Surrogate-model predictions for possibly hypothetical materials (not calculations):

We ran ML-HSE06 with spin–orbit coupling on the Al$_{x}$Ga$_{1-x}$N (x = 0.5625)/Mg$_{0.375}$Cd$_{0.0625}$Zn$_{0.5625}$O interface, pseudomorphic on CdO(0001) (remark: this method failed a lab check) and found that its valence band offset E$_{v}$(Al$_{0.5625}$Ga$_{0.4375}$N) − E$_{v}$(Mg$_{0.375}$Cd$_{0.0625}$Zn$_{0.5625}$O) is 0.14 eV.